Surrogate-model predictions

1. C2 Ni₅Ge₃(110)/Fm-3m Pd(110) interface: ML-predicted r2SCAN+rVV10 separation work 4.15 J/m2
2. P6₃/mmc ZrNi₃(0001)/C2/c CaAl₄O₇(100) interface: ML-predicted r2SCAN+rVV10 (remark: this method failed a lab check: work of separation) separation work 1.38 J/m2
3. P4/mmm CoPt(001)/I-42m Cu₂CdSiTe₄(103) interface: ML-predicted r2SCAN+rVV10 (remark: this method failed a lab check: work of separation) separation work 2.68 J/m2
4. Pbam Ru5Si3(100) on Pm-3m TiRe(100): ML-predicted r2SCAN+rVV10 separation work 5.81 J/m2
5. P6/mmm TiB₂(0001)/Fd-3m Mg₂GeO₄(111) interface: ML-predicted r2SCAN+rVV10 (remark: this method failed a lab check: work of separation) separation work 5.12 J/m2
6. Im-3m Ta(100)/I4/mcm Ta₂B(101) interface: ML-predicted r2SCAN+rVV10 separation work 5.18 J/m2
7. P6₃/mmc PdTe(10-10)/F-43m GaAs(110) interface: ML-predicted r2SCAN+rVV10 (remark: this method failed a lab check: work of separation) separation work 0.96 J/m2
8. Pm-3m TbZn(111)/P-3m1 Ba₅Ta₄O₁₅(0001) interface: ML-predicted r2SCAN+rVV10 (remark: this method failed a lab check: work of separation) separation work 1.76 J/m2
9. Fm-3m Rh₂P(110)/Imma Ca₃GeO(121) interface: ML-predicted r2SCAN+rVV10 (remark: this method failed a lab check: work of separation) separation work 1.94 J/m2
10. I-4 InPS₄(100)/R-3m RbTbSe₂(10-14) interface: ML-predicted r2SCAN+rVV10 separation work 0.3 J/m2
11. Pd₂Si(0001) (Fe2P structure)–Sb(0001) interface: ML-predicted r2SCAN+rVV10 (remark: this method has passed no lab check, and failed one on pairs that react) ideal work of separation (W_sep) 1.26 J/m2
12. P63/mmc Zr2InN(0001) on Pm-3m LaCd(110): ML-predicted r2SCAN+rVV10 separation work 2.46 J/m2